Surrogate-model predictions

Within ML-r²SCAN+rVV10, a film of hexagonal dihafnium sulfide (10-12) on orthorhombic scandium monogermanide (111) is found to have an interfacial work of separation of 2.62 J/m2.
a film of hexagonal tungsten carbide (11-20) on cubic nickel(100) was studied in ML-r²SCAN+rVV10, where its interfacial work of separation equals 4.79 J/m2.